Machine-learning estimates, not calculations

Crystal; Space group; Case; Method; Remark; Result
alpha-aluminium oxide; R-3c; Mg_Al-Fᵢ complex; ML-HSE06; shallow levels aren't counted; ε(0/-) − E_v 1.3 eV
4H-carborundum; P6₃mc; diffusion of interstitial nitrogen, charge state +1; ML-estimated r²SCAN; -; migration barrier 2.1 eV
rutile titanium(IV) oxide; -; Ga_Ti-Zr_Ti complex; estimated HSE06; -; binding energy (Ga_Ti[-] + Zr_Ti[0] ⇌ (Ga_Ti–Zr_Ti)[-], energy cost of separating the pair) -0.05 eV
beta-trisilicon tetranitride; -; Si_N-Naᵢ complex; estimated HSE06; shallow levels aren't counted; ε(0/2-) − E_v 5.05 eV
alpha-quartz SiO2; P3221; interstitial Na next to interstitial Na; ML-predicted HSE06; -; binding energy (E_F at midgap, energy cost of separating the pair) -1.08 eV
monoclinic hafnium dioxide; P2₁/c; Be_Hf-Lu_Hf complex; ML-HSE06; shallow levels aren't counted; ε(-/3-) − E_v 1.87 eV
diamond cubic elemental silicon; Fd-3m; Te_Si-Feᵢ complex; ML-predicted HSE06; -; binding energy (neutral pair from neutral constituents, energy cost of separating the pair) 0.43 eV
c-boron nitride; -; In_B-Cuᵢ complex; surrogate HSE06; shallow levels aren't counted; ε(+/-) − E_v 4.63 eV
wurtzite aluminium nitride; -; Re_Al-Hᵢ complex; ML-predicted HSE06; -; binding energy (neutral pair from neutral constituents, energy cost of separating the pair) 2.53 eV
zinc-blende SiGe; F-43m; Cu on Ge's site next to Zn on Si's site, an ordered alloy; ML-predicted HSE06; shallow levels aren't counted; ε(0/-) − E_v 0.13 eV
monoclinic zirconium oxide; P2₁/c; Cl_O-In_Zr complex; estimated HSE06; -; binding energy (Cl_O[3+] + In_Zr[-] ⇌ (Cl_O–In_Zr)[2+], energy cost of separating the pair) 1.27 eV
bixbyite scandium(III) oxide; -; N_O-Zn_Sc complex; ML-predicted HSE06; shallow levels aren't counted; ε(4+/3+) − E_v 0.21 eV
beta-gallia; -; C_O-Va_Ga complex; ML-estimated HSE06; -; binding energy (E_F at the CBM, energy cost of separating the pair) -0.43 eV
HfZrO₄ (hafnium zirconate); Pc; Cd_Zr-La_Zr complex, ordered arrangement of the alloy atoms; ML-HSE06; shallow levels aren't counted; ε(2+/+) − E_v 0.29 eV
zircon-type hafnium(IV) silicate; -; Ge_Hf-Na_Si complex; surrogate HSE06; -; binding energy (Ge_Hf[0] + Na_Si[3-] ⇌ (Ge_Hf–Na_Si)[3-], energy cost of separating the pair) 1 eV
MgO; Fm-3m; Ge on Mg's site next to Sr on Mg's site; ML-predicted HSE06; -; binding energy (neutral pair from neutral constituents, energy cost of separating the pair) 0.21 eV
B4 zinc monoxide; -; Hf_Zn-Mnᵢ complex; ML-predicted HSE06; -; binding energy (Hf_Zn[2+] + Mnᵢ[0] ⇌ (Hf_Zn–Mnᵢ)[2+], energy cost of separating the pair) 0.14 eV
diamond (carbon); -; N_C-Zn_C complex; surrogate HSE06; shallow levels aren't counted; ε(0/-) − E_v 1.77 eV
c-indium sesquioxide; -; Ba_In-Mo_In complex; estimated HSE06; -; binding energy (Ba_In[-] + Mo_In[3+] ⇌ (Ba_In–Mo_In)[2+], energy cost of separating the pair) 1.34 eV